Sc6NiSn5 in Immm was studied in ML-DFT (r2SCAN), where its ε_2 at 5 eV excluding the intraband (Drude) term equals 10.2.